crystal & symmetry & theory & remark & result \\
\hline
Mn$_{2}$Fe$_{4}$SiMo$_{2}$ & Pmmm & ML-r2SCAN+rVV10 & - & ΔH$_{f}$ -0.01 eV per atom \\
cubic HoTl(110) on a rhombohedral CaSnO$_{3}$(0001) substrate & - & ML-r2SCAN+rVV10 with HSE06 band edges & this method failed a lab check; 4f levels left out & Φ$_{Bn}$ -0.21 eV \\
ZrNb5Ga6Ir5 & P63mc & ML-DFT-r2SCAN & - & free-carrier plasma frequency 1.73 eV \\
PtGeSe(010) & Pca2$_{1}$ & an ML model of the study of adsorption in HSE06 (starting from r2SCAN's structures) & - & energy of adsorption of OH from the Heyd–Scuseria–Ernzerhof (HSE06) functional 1.18 eV \\